Predictions of a model fitted to DFT for materials that may not exist.

* Bi3PF6 (space group Pbcm): ML-DFT-r2SCAN effective hole mass 0.61 m₀